Surrogate-model predictions

SrTl(100)/MgAu(111) was studied in ML-r2SCAN+rVV10, where its work per unit area to separate the interface into two free surfaces equals 1.88 J m⁻². Within ML-r2SCAN+rVV10, I4/m Nb4N5(100) on Cmcm YSi(001) is found to have a work per unit area to separate the interface into two free surfaces of 2.04 J m⁻². C2/m TiO(201) on Fm-3m Al(100) was studied in ML-r2SCAN+rVV10, where its work per unit area to separate the interface into two free surfaces equals 2.05 J m⁻². Gd2BiO2(101)/Hf2S(0001) was studied in ML-r2SCAN+rVV10, where its work per unit area to separate the interface into two free surfaces equals 2.92 J m⁻². Hf2Te(001)/Cs2HgO2(110) was studied in ML-r2SCAN+rVV10 (remark: this method failed a lab check: work of separation), where its work per unit area to separate the interface into two free surfaces equals 0.99 J m⁻². Within ML-r2SCAN+rVV10, P-62m Pt2Ge(10-10) on P-3m1 CaCd2P2(0001) (remark: this method failed a lab check: work of separation) is found to have a work per unit area to separate the interface into two free surfaces of 1.56 J m⁻². Co2B(101)/ScTe(10-10) was studied in ML-r2SCAN+rVV10, where its work per unit area to separate the interface into two free surfaces equals 1.73 J m⁻². C2/m Sr2Ru3O10(10-1) on Fm-3m NdS(100) was studied in ML-r2SCAN+rVV10, where its work per unit area to separate the interface into two free surfaces equals 3.67 J m⁻². NiAl(110)/AuSn(10-10) was studied in ML-r2SCAN+rVV10, where its work per unit area to separate the interface into two free surfaces equals 1.85 J m⁻². Within ML-r2SCAN+rVV10, Fe(111)/PdSi(101) is found to have a work per unit area to separate the interface into two free surfaces of 3.98 J m⁻². Within ML-r2SCAN+rVV10, Mg(0001) on SrHfO3(001) (remark: this method failed a lab check: a work of adhesion's change between two substrates) is found to have a reversible work per unit area to separate the interface into two free surfaces of 0.93 J m⁻². LiRhO2(10-14)/PbZrO3(001) was studied in ML-r2SCAN+rVV10, where its work per unit area to separate the interface into two free surfaces equals 2.34 J m⁻². Im-3m Li(110) on Pnma ScAlO3(100) was studied in ML-r2SCAN+rVV10 (remark: this method failed a lab check: work of separation), where its work per unit area to separate the interface into two free surfaces equals 1.75 J m⁻². LaInO3(100)/InP(110) was studied in ML-r2SCAN+rVV10, where its work per unit area to separate the interface into two free surfaces equals 1.3 J m⁻². Co2MnSi(111)/BaF2(110) was studied in ML-r2SCAN+rVV10 (remark: this method failed a lab check: work of separation), where its work per unit area to separate the interface into two free surfaces equals 0.71 J m⁻². Within ML-r2SCAN+rVV10, ZrGe2(001)/Sr2ZnN2(001) (remark: this method failed a lab check: work of separation) is found to have a work per unit area to separate the interface into two free surfaces of 1.5 J m⁻².